Approximate values from a learned model for known or invented materials (not calculations)

compound	symmetry	theory	remark	result
Mg2Er/6H-SiC(0001) Schottky contact	-	ML-r2SCAN with HSE06 band edges	this method failed a lab check; 4f levels left out	hole barrier 1.99 eV
Y6Mg7P8Pd7	C2/m	ML-r2SCAN	-	width of hyperbolic range 0.002 eV
PtCu8ZnZrMg	Pmmm	ML-r2SCAN	-	size of the spin polarisation at Fermi level 2.7 %
BeV2AlO6	P1	ML-r2SCAN+U	-	log moment slope with log volume 0.29
Ag3PdY4	P4/mmm	ML-r2SCAN	-	reflectance (633 nm) 53.7 %
AuLa2P2O	C2/m	ML-r2SCAN	-	rms Fermi velocity 2.96 ×10⁵ m/s
GaNi6Ge	P-6m2	ML-r2SCAN	-	Poisson ratio 0.327
ZnAgRu	P4/nmm	ML-r2SCAN	-	rms Fermi velocity 6.05 ×10⁵ m/s